Zn(0001) deposited on NaTaO3(001) was studied in ML-r2SCAN+rVV10 (remark: this method failed a lab check), where its ideal work of separation equals 0.53 J/m2. V(110) deposited on GaPO4(01−12) was studied in ML-r2SCAN+rVV10 (remark: this method failed a lab check), where its ideal work of separation equals 2.61 J/m2. Sr(001) deposited on MoN(10−10) was studied in ML-r2SCAN+rVV10 (remark: this method failed a lab check), where its ideal work of separation equals 1.77 J/m2. Ir(001) on B-ended HfB2(0001) (aluminium diboride structure) was studied in ML-r2SCAN+rVV10 (remark: this method failed a lab check), where its ideal work of separation equals 5.67 J/m2. NiAl(110) deposited on Y2SiO5(001) was studied in ML-r2SCAN+rVV10 (remark: this method failed a lab check), where its ideal work of separation equals 1.10 J/m2. Within ML-r2SCAN+rVV10, Y(0001) on Si2N2O(110) (sinoite structure) (remark: this method failed a lab check) is found to have an ideal work of separation of 2.78 J/m2. Tl(0001) deposited on C54-structured TiSi2(001) was studied in ML-r2SCAN+rVV10 (remark: this method failed a lab check), where its ideal work of separation equals 1.23 J/m2. CoAl(110) deposited on YF3(001) was studied in ML-r2SCAN+rVV10 (remark: this method failed a lab check), where its ideal work of separation equals 0.69 J/m2. Within ML-r2SCAN+rVV10, Ni(111) deposited on Ta2C(0001) (remark: this method failed a lab check) is found to have an ideal work of separation of 5.60 J/m2. Within ML-r2SCAN+rVV10, W(110) deposited on MgB2(10−11) (remark: this method failed a lab check) is found to have an ideal work of separation of 3.90 J/m2. Within ML-r2SCAN+rVV10, Ir(111) deposited on corundum-structured In2O3(11−20) (remark: this method failed a lab check) is found to have an ideal work of separation of 1.85 J/m2. In(101) on KCl(001) (rock salt structure) was studied in ML-r2SCAN+rVV10 (remark: this method failed a lab check), where its ideal work of separation equals 0.25 J/m2. Within ML-r2SCAN+rVV10, Os(0001) on V-ended V3Si(001) (A15 structure) (remark: this method failed a lab check) is found to have an ideal work of separation of 5.20 J/m2. Al(001) deposited on Mo2C(111) was studied in ML-r2SCAN+rVV10 (remark: this method failed a lab check), where its ideal work of separation equals 3.31 J/m2. Within ML-r2SCAN+rVV10, Cu(111) on N-ended Ti3AlN(001) (antiperovskite structure) (remark: this method failed a lab check) is found to have an ideal work of separation of 2.80 J/m2. Within ML-r2SCAN+rVV10, Ir(111) deposited on Mo2C(101) (remark: this method failed a lab check) is found to have an ideal work of separation of 4.45 J/m2.